Estimates, from a fitted model

Columns: ML-estimated elastic constant C12 [GPa]; ML-estimated heat of formation [eV/atom]; ML-estimated incompressibility [GPa]; ML-estimated volume per atom [Å³ per atom]; ML-estimated point of fusion [K]
CoSiGe 115, -0.24, 160, 13.84, 1300
Rb2LiInBr6 11.8, -1.64, 17.1, 31.7, 770
Ni3Yb4O9 88, -2.72, 160, 11.25, 2000
Zr2Sb5Ir5Pd3 136, -0.58, 162, 18.35, 1600
Lu0.6Ce0.4 23.4, -0.09, 33.1, 32.0, 1300
CoCrPd 131, -0.01, 171, 12.99, 1500
In0.32Al0.48Co6.32W0.88 162, -0.04, 205, 11.86, 1500
BaCsF3 23.2, -3.64, 36.6, 23.5, 1300
Co0.24Te0.76 29.0, -0.20, 76, 24.3, 1100
Hg2HICl4 12.2, -0.60, 12.8, 27.7, 390
CsCd0.95Fe0.05F3 40.6, -2.71, 60, 17.72, 1200
LuZn10V2 68, -0.18, 102, 15.46, 1200
CsLiBr2 10.8, -1.97, 16.3, 32.4, 780
cubic Fe0.34Ir0.66 (Fm-3m) 197, -0.07, 271, 13.63, 2100
EuCdTePd3S4 52, -0.83, 72, 21.0, 1300
Na8GeO6 32.0, -1.75, 53, 14.01, 1200
Zn2Si3O8 110, -2.74, 173, 9.83, 1500
CaIF 17.7, -3.03, 24.4, 25.0, 1100
CsY3F10 43.6, -4.26, 72, 14.75, 1400
Mn0.25W0.75NbPt 181, -0.38, 280, 15.90, 2200
MnPtCo2 145, -0.24, 187, 12.85, 1700
LaSi3 54, -0.51, 79, 19.57, 1500
Mg3Al2Ge3Te12 16.9, -0.54, 27.7, 31.0, 980
SrNiSi4O10 77, -2.97, 91, 13.10, 1700
LuB2Rh2C 184, -0.59, 219, 11.85, 2000
Nb0.92Mo0.08 132, -0.03, 178, 17.86, 2400
InC 95, 0.60, 98, 16.17, 1200
tetragonal Lu0.87Ce0.13PO4 (I41/amd) 28.4, -3.39, 164, 11.82, 2000
Ca2Co5P 68, -0.36, 105, 14.97, 1400
trigonal Zn5O (P-3m1) 57, -0.47, 77, 15.04, 810
Ti1.2Ni0.8 105, -0.32, 153, 14.44, 1500
Ti0.95Zr0.05B1.97 54, -1.10, 249, 8.71, 3400